Task: estimate the ML-DFT-r2SCAN result for Sc8AsP3S4 [R-3m].
Answer: plasma frequency 4.6 eV

Task: estimate the ML-DFT-r2SCAN result for monoclinic Zn$_{11}$AlSn [C2/m].
Answer: plasma frequency 7.2 eV

Task: estimate the ML-DFT-r2SCAN result for Ti4SnN2 [R-3m].
Answer: plasma frequency 3.3 eV

Q: What does ML-r2SCAN, from the Fermi surface give for orthorhombic Ca$_3$CoN [Cmcm]?
A: The mean plasma frequency is 1.8 eV.

Task: estimate the ML-DFT-r2SCAN result for tetragonal Ce$_2$IrIn$_8$ [P4/mmm].
Answer: plasma frequency 3.3 eV

Task: estimate the ML-r2SCAN+rVV10 result for AlGa21Co3Sb25 [R-3m].
Answer: plasma frequency 1.3 eV

Task: estimate the ML-DFT-r2SCAN result for tetragonal Nb$_3$Os$_5$B$_2$ [P4/mbm].
Answer: plasma frequency 2.9 eV

Q: What does ML-DFT-r2SCAN give for trigonal Mg$_6$SnIr$_2$ [P-3m1]?
A: The plasma frequency is 4.6 eV.